(1 0 0) C7H12O4 surface in C2, #5
functional: ML-r²SCAN+rVV10
γ_surf: 0.13 J m-2

(1 0 0) Ac2 Co1 Mo1 surface in Pnma, #62
functional: ML-r2SCAN meta-GGA
γ_surf: 0.77 J m-2